Properties predicted by machine learning (not first-principles results):

Calculations on single-layer Sb2Te3 contacted by ZrS2 with ML-r2SCAN+rVV10 with HSE06 band edges (remark: this method failed a lab check) yield an electron barrier of 0.45 eV. Calculations on HfTi12NiPtWO32 in P1, triclinic with ML-r2SCAN+U and HSE06 yield a static dielectric constant of 41.0. With ML-r2SCAN with HSE06 band edges, we obtain for an ErPt2/AlN(0001) Schottky junction (remark: this method failed a lab check; 4f levels left out) an electron barrier of 3.06 eV. With ML-r2SCAN meta-GGA, we obtain for a (001)-oriented Ta4RePt2 surface in I4/mmm, tetragonal a surface energy of 2.16 J/m2.